Surrogate-model predictions

CoSi2 in Fm-3m, vacancy-mediated S diffusion, fluorite-type, on Si's site, paired with a vacancy of Si; surrogate r2SCAN; migration barrier: 1.64 eV
WS2, Li on interstitial sites in the +1 charge state, bulk 2H; ML-estimated HSE06; hopping barrier for long-range diffusion: 0.69 eV
β-Ga2O3, Lu_i in the +3 charge state; ML-HSE06; energy barrier for diffusion (excluding formation): 1.37 eV
WSe2, Re interstitial [+2], bulk 2H; ML-estimated r2SCAN; migration energy: 1.23 eV
YF3 in Pnma, Se migration by the vacancy mechanism, orthorhombic, on F's site, paired with a vacancy of F, charge 0; surrogate r2SCAN; migration barrier: 1.24 eV
GeO2, interstitial Mn atom carrying total charge +4, α-quartz; ML-r2SCAN; migration barrier: 0.84 eV
germanium, I_Ge–V_Ge pair carrying total charge -1; ML-estimated r2SCAN; activation energy for migration: 1.41 eV
4H-SiC, W substituting Si and migrating via a Si vacancy carrying total charge +1; ML-r2SCAN; migration barrier: 5.31 eV
ZnO in P63mc, interstitial cobalt diffusion, wurtzite, charge 0; estimated r2SCAN; long-range migration barrier: 0.51 eV
zinc-blende CdTe, Ge substituting Cd and migrating via a Cd vacancy in the -2 charge state; ML-estimated r2SCAN; hopping barrier for long-range diffusion: 1.49 eV
HfSiO4 in I41/amd, interstitial Sb diffusion, zircon-type, charge +1; ML-r2SCAN; rate-limiting migration barrier: 0.69 eV
CaF2, Hf_i, q = +2, fluorite-type; estimated r2SCAN; hopping barrier for long-range diffusion: 2.24 eV